Surrogate-model predictions

| compound | case | method | remark | transition level below conduction band (+1/-1) [eV] |
|---|---|---|---|---|
| monoclinic HfO2 | magnesium–sodium complex (Mg_{Hf}–Na_{i}) | ML-hybrid DFT (HSE06) | shallow levels aren't counted | 4.7 |